Estimated by a model fitted to DFT

With ML-predicted HSE06, we obtain for C substituting for Mg paired with Ba on the Mg sublattice at nearest-neighbour distance in rock-salt MgO a Fermi-level-dependent binding energy at mid-gap of 0.93 eV.
Calculations on a Sb_Si substitution paired with interstitial Na in diamond cubic Si with ML-estimated HSE06 yield a binding energy of the complex formed via Sb_Si(+1) + Na_i(+1) + 2 e⁻ → Sb_Si–Na_i(0) of -0.05 eV.
With ML-estimated HSE06, we obtain for P at a Zr site beside Na substituting for Zr in monoclinic ZrO2 in P21/c a pair binding energy at total charge 0 of 1.29 eV.
With surrogate HSE06, we obtain for a complex of the Ge-on-Ce substitution and the Cl-on-O substitution at nearest-neighbour separation in fluorite CeO2 a binding energy (attraction positive) for Cl_O(+1) + Ge_Ce(0) → Cl_O–Ge_Ce(+1) of 1.1 eV.
Calculations on the Co interstitial next to Ta substituting for Hf in HfO2 in Pca21 with ML-estimated HSE06 yield a binding energy (positive if they attract) (Ta_Hf(-5) + Co_i(-1) → Ta_Hf–Co_i(-6)) of 0.55 eV.
With ML-HSE06, we obtain for a complex of interstitial F and Ti substituting for Ga at nearest-neighbour separation in wurtzite GaN a complex binding energy for total charge +2 of -0.01 eV.
Calculations on a single Zn atom replacing Si and Be on the Si sublattice side by side in 4H-SiC with ML-predicted HSE06 yield an equilibrium binding energy at mid-gap of -0.97 eV.
Calculations on Ta replacing a Zn atom next to Te on the O site in wurtzite ZnO with ML-predicted HSE06 yield a binding energy (positive if they attract) (between neutral defects) of 0.23 eV.
With ML-estimated HSE06, we obtain for C on Sn's site next to interstitial Co in romarchite (SnO) a complex binding energy with E_F at the valence band's top of 0.64 eV.
With ML-HSE06, we obtain for the 1NN complex of substitutional Si on the W site with an empty W lattice site in 2H-WSe2 a binding energy (positive if they attract) (Fermi level at the valence band's top) of 0.82 eV.
With estimated HSE06, we obtain for the Ga_Al-Ga_N complex in wurtzite AlN a binding energy for all-neutral constituents of 0.32 eV.
Calculations on the As_Ga-Cr_i pair in zinc-blende GaAs with ML-estimated HSE06 yield a binding energy (Fermi level at mid-gap) of 0.64 eV.
Calculations on the Be_Al-Li_i pair in alpha-Al2O3 in R-3c with estimated HSE06 yield a defect-pair binding energy for Be_Al(0) + Li_i(+1) → Be_Al–Li_i(+1) of 0.57 eV.
With ML-HSE06, we obtain for the B_N-Mn_i complex in h-BN in P63/mmc an energy gain upon B_N(-1) + Mn_i(0) → B_N–Mn_i(-1) of 3.52 eV.
Calculations on the Mo_Ga-Nb_Ga pair in monoclinic Ga2O3 with surrogate HSE06 yield a binding energy (positive if they attract) (Fermi level at the host's own trapped hole's level) of -2.38 eV.
Calculations on Ag in place of one In atom next to As substituting for P in zinc-blende InP in F-43m with ML-estimated HSE06 yield a binding energy of the neutral pair of 0.32 eV.
With surrogate HSE06, we obtain for a N interstitial beside a H atom at an interstitial site in germanium a binding energy with pair and constituents neutral of 2.36 eV.
Calculations on C on P's site next to interstitial H in zinc-blende GaP with ML-predicted HSE06 yield an energy lowering upon pairing, C_P(-1) + H_i(+1) → C_P–H_i(0) of 1.5 eV.
Calculations on Sb on Hf's site next to Y on Hf's site in Hf0.5Zr0.5O2 in hafnia's polar orthorhombic form, with Hf and Zr in alternate (001) planes with estimated HSE06 yield a binding energy with the Fermi level at the host's own trapped hole's level of -0.01 eV.
Calculations on the first-neighbour pair formed by the Ca_In substitutional defect and a vacancy on the In sublattice in CuAu-type InGaAs2 (an ordered alloy) with surrogate HSE06 yield a fixed-charge binding energy for Ca_In(-1) + v_In(-1) → Ca_In–v_In(-2) of 0.03 eV.
Calculations on Al on In's site next to Cu on In's site in c-In2O3 with estimated HSE06 yield a complex binding energy, Al_In(0) + Cu_In(0) → Al_In–Cu_In(0) of 0.17 eV.
With surrogate HSE06, we obtain for Ca at a site normally held by La in the first coordination shell of Ge on the La sublattice in hexagonal La2O3 a defect-pair binding energy for Ca_La(0) + Ge_La(+1) → Ca_La–Ge_La(+1) of 0.42 eV.
With estimated HSE06, we obtain for the Ba_La-Fe_Al pair in rhombohedral LaAlO3 a defect-pair binding energy for Ba_La(-1) + Fe_Al(+2) → Ba_La–Fe_Al(+1) of 0.47 eV.